{"formula": "LaY₂Ga", "sg": "P6₃/mmc, hexagonal", "xc": "ML-DFT-r2SCAN", "absorption cross section per unit volume of a small sphere in water from 700 to 1350 nm [μm²/μm³]": 4.9}
{"formula": "Co₂Ni₅Pt₂Au₄", "sg": "Pca2₁, orthorhombic", "xc": "ML-DFT-r2SCAN", "absorption cross section per unit volume of a small sphere in water from 700 to 1350 nm [μm²/μm³]": 3.6}
{"formula": "ZrSc₂Al₇GaIr", "sg": "R3m, rhombohedral", "xc": "ML-DFT-r2SCAN", "absorption cross section per unit volume of a small sphere in water from 700 to 1350 nm [μm²/μm³]": 4.1}
{"formula": "NiCu₂Pt₂", "sg": "Cmm2, orthorhombic", "xc": "ML-DFT-r2SCAN", "absorption cross section per unit volume of a small sphere in water from 700 to 1350 nm [μm²/μm³]": 3.3}
{"formula": "Mg3Ru5B2", "sg": "P4/mbm", "xc": "ML-DFT-r2SCAN", "absorption cross section per unit volume of a small sphere in water from 700 to 1350 nm [μm²/μm³]": 4.7}
{"formula": "Ti₃Co₂Mg", "sg": "P4/mmm, tetragonal", "xc": "ML-DFT-r2SCAN", "absorption cross section per unit volume of a small sphere in water from 700 to 1350 nm [μm²/μm³]": 5.1}
{"formula": "Sr₂Ca₁₀Mg₃Zn₃Ga₄", "sg": "Fmmm, orthorhombic", "xc": "ML-DFT-r2SCAN", "absorption cross section per unit volume of a small sphere in water from 700 to 1350 nm [μm²/μm³]": 5.3}
{"formula": "YbSnGe", "sg": "Pbcm, orthorhombic", "xc": "ML-DFT-r2SCAN", "absorption cross section per unit volume of a small sphere in water from 700 to 1350 nm [μm²/μm³]": 4.6}